Estimates from a network trained on simulations for real and hypothetical materials (not calculations)

[ML-r2SCAN with HSE06 band edges] BP(001) covered by Zr2Ag (remark: this method failed a lab check): electron barrier height = 0.84 eV
[ML-r2SCAN with HSE06 band edges] AlP(001) covered by TiCr2 (remark: this method failed a lab check): electron barrier height = 0.60 eV